LiMo2S6 (11-22) [P-31m]
functional: ML-r2SCAN+D4
surface energy: 0.24 J/m2